Estimates, from a fitted model

# ML-estimated fundamental gap [eV]; ML-estimated Debye temperature [kelvin]; ML-estimated heat conductivity [W/(m K)]; ML-estimated formation enthalpy [eV/atom]; ML-estimated volume per atom [Å³ per atom]
Eu₀.₁Lu₁.₉GeO₅: 5.4 369 3.52 -3.24 13.44
KSc₀.₃Y₀.₇Se₂O₆: 4.9 288 1.55 -2.00 16.35
Ca₀.₉₇Cd₀.₀₃HCl: 4.6 369 2.75 -1.72 17.15
ZnGe₀.₃Ti₀.₇O₃: 3.4 528 2.35 -2.44 10.57
Ga₀.₉Sb₁.₁Se₀.₃: 0.63 240 3.69 -0.31 27.9
Cs₀.₉Rb₀.₁CeSiS₄: 2.9 219 0.96 -1.76 27.4
CsZr0.23W1.77O6: 3.4 281 1.54 -2.39 15.89
ZnInScS4: 2.3 310 2.41 -1.33 21.5
Ga0.68Al0.32As0.3P0.7: 2.2 414 15.2 -0.55 21.0
Sr2Ge0.04Si0.96S4: 3.7 275 1.16 -1.83 24.3
Li₇Sb₃S₁₁: 2.4 277 2.21 -0.90 21.3
RbCrO₂: 2.8 461 3.66 -2.09 13.10
K₂Ge₂Zn₃S₈: 3.2 254 1.45 -0.96 23.9
La₂SbNiO₆: 2.8 409 2.54 -2.71 12.67
Cd₀.₁₂Hg₀.₈₈Se: 0.57 149 0.75 -0.28 28.1
Ba₀.₉₅Sr₀.₀₅Si₇N₁₀: 4.2 745 11.5 -1.29 11.80
Gd₄VIr₂NO₁₁: 1.7 353 2.34 -2.60 12.44
ErSI: 3.5 166 2.02 -2.04 32.1
K₂SrO₂: 4.2 336 3.04 -2.02 19.94
BaLa4Ti3.92V0.08O15: 3.8 458 1.50 -3.59 12.70
SiNb2Se6: 0.8 224 2.12 -0.83 22.9
RbCoAs: 0.56 184 3.90 -0.37 27.0
EuSBr: 1.9 196 1.71 -2.14 26.6
MgB6: 1.8 1127 22.2 -0.18 8.35
Ba₂ZnSO₆: 5.5 347 2.04 -2.51 14.24
O3RhY: 1.8 472 5.5 -2.50 11.33
Pr2TiS5: 1.2 327 1.20 -2.04 20.7
RbHSe: 3.6 146 1.49 -0.81 27.7
Rb3Bi2Cl9: 3.0 157 0.375 -1.58 32.0
CaMn4Zn2Cd2As6: 0.9 257 2.70 -0.44 21.2
Ba0.96Sr0.04TiO3: 3.3 415 3.93 -3.45 12.82
Cs₂Hg(SeO₃)₂: 3.7 182 0.76 -1.26 19.46